Machine-learning estimates for known or invented materials (not calculations):

| formula | functional | interface energy per unit area [J m-2] |
|---|---|---|
| TaTe2 on ZnO(000-1) | ML-r²SCAN | 0.45 |
| 4H-SiC(000-1) contacted by ReSi | ML-r²SCAN | 1.94 |
| InGaAs<sub>2</sub>(001) contacted by Ta<sub>2</sub>Si | ML-r²SCAN | 1.15 |
| 6H-SiC(000-1) contacted by Ti<sub>3</sub>AlC<sub>2</sub> | ML-r²SCAN | -1.56 |
| Ti2Pd3 on α-Ga2O3(0001) | ML-r²SCAN | -2.01 |
| diamond(001) contacted by HfRh | ML-r²SCAN | 3.11 |
| Si(110) contacted by Ni<sub>2</sub>Ga<sub>3</sub>, with interfacial Te | ML-r²SCAN | 1.04 |
| AlGaSb<sub>2</sub>(001) contacted by LaPt<sub>5</sub> | ML-r²SCAN | -0.16 |
| c-BN(110) contacted by V<sub>3</sub>B<sub>2</sub> | ML-r²SCAN | 4.16 |
| ZrCu5 on InAlAs2(001) | ML-r²SCAN | 0.45 |
| ZrZn2 on AlN(0001) | ML-r²SCAN | 1.29 |
| In<sub>2</sub>AsP(001) contacted by NbRh | ML-r²SCAN | 0.26 |
| Gd3Si5 on BeTe(110) | ML-r²SCAN | -0.23 |
| V2Ga5 on Si(001), with segregated Li | ML-r²SCAN | 0.95 |
| Pt3In on Si(111) | ML-r²SCAN | -1.21 |
| AlGaAs<sub>2</sub>(110) contacted by ZrGe<sub>2</sub> | ML-r²SCAN | 0.65 |